Predictions of a model fitted to DFT for materials that may not exist (not first-principles results).

| formula | space group | method | formation energy [eV per atom] |
|---|---|---|---|
| As$_{2}$Ca$_{3}$Mg$_{4}$S$_{10}$Y$_{4}$ | No. 148 | ML-HSE06+D3 | -2.0 |
| Cd$_{7}$MgTe$_{16}$ | No. 148 | ML-r2SCAN meta-GGA | -0.3 |